Estimated by a model fitted to DFT

{"formula": "HfO2", "sg": "Pca21", "case": "C_O-W_Hf pair", "xc": "ML-predicted HSE06", "reaction energy gain for C_O(+2) + W_Hf(+2) → C_O–W_Hf(+4) [eV]": 0.97}